Properties predicted by machine learning for materials that may not exist (not first-principles results)

| crystal | symmetry | functional | bulk modulus [GPa] |
|---|---|---|---|
| La6H2Pd12Au | P2/m | ML-r2SCAN | 102 |